Estimates, from a fitted model

Columns: ML-estimated formation enthalpy [eV/atom]; ML-estimated average atomic volume [Å³]
Tb6PuPdO12: -3.50, 13.82
Na4U2GeO10: -2.70, 13.98
ThAl2FeNiPb: -0.41, 18.50
CaPuO3: -3.47, 14.34
AcAg3Br6: -1.25, 29.0
Th2Sn7: -0.48, 26.6
ZnSe4U: -1.03, 24.6
actinium(III) iodide: -1.88, 40.7
CaThN2 (R-3m): -1.67, 16.84
PuH2: -0.61, 12.56
U2.2Ti0.8O6: -3.60, 13.13
Er2Th2CdS8: -2.05, 23.1
K4UO5: -2.53, 18.04
Ba11Pa4O24: -3.39, 18.11
Th5In3: -0.38, 30.5
ThGe2O6: -2.71, 13.15
Y2UO6: -3.78, 13.56
Lu3Th3Sb7: -1.09, 28.9
PuCo (Cmcm): -0.23, 17.26
Co2ThGa: -0.45, 16.75
MgH8UO8 (P21/c): -1.72, 9.65
protactinium(V) fluoride: -3.88, 15.37
NpI5: -0.87, 41.8